compound	symmetry	case	functional	remark	result
largely disordered LaRe on amorphous HfO2	-	-	ML-r²SCAN	a learned potential made the glass; this method failed a lab check	gate electrode EWF 3.34 eV
monolayer MoTe<sub>2</sub>/Tl(0001) interface	-	-	ML-r2SCAN+rVV10 with HSE06 band edges	this method failed a lab check	Schottky barrier Φ<sub>n</sub> 0.35 eV
a-Hf–W–O (18.3 at.% Hf, 11.2 at.% W and 70.4 at.% O)	-	-	ML-r2SCAN+rVV10	a learned potential made the glass	density ρ 7.53 g/cm3
cesium rubidium titanium oxide (CsRbTiO<sub>3</sub>)	P2<sub>1</sub>/c	-	ML-r2SCAN+rVV10	-	shear modulus 17.4 GPa
CuLi<sub>2</sub>GeTe<sub>2</sub>S<sub>2</sub>(131) slab	Fmm2	-	ML-r2SCAN+rVV10	-	surface energy σ 0.46 J/m²
magnesium iridium antimonide (Mg<sub>6</sub>IrSb<sub>2</sub>)	P-62m	-	ML-r2SCAN+rVV10	-	estimated E<sub>gap</sub> 0.00 eV
Li2CaSe2	I4/mmm	-	ML-r²SCAN	-	CBM effective mass 0.49 mₑ
Ti3V2	Fddd	-	ML-r²SCAN	-	shear modulus 40.4 GPa
Al<sub>8</sub>ZrHfGe<sub>14</sub>Sb<sub>8</sub>	F-43m	-	ML-r2SCAN+rVV10	-	incompressibility 64 GPa
barium magnesium silicide (BaMg<sub>3</sub>Si<sub>2</sub>)	C2/m	-	ML-r²SCAN	-	estimated E<sub>gap</sub> 0.00 eV
amorphous Si12Sb14Te29Se45	-	-	ML-r2SCAN+rVV10	a learned potential made the glass	energy of formation ΔE<sub>f</sub> -0.16 eV per atom
CaMg<sub>2</sub>Rh<sub>2</sub> intermetallic	P4/mbm	(210) surface	ML-r²SCAN	-	surface energy σ 1.18 J/m²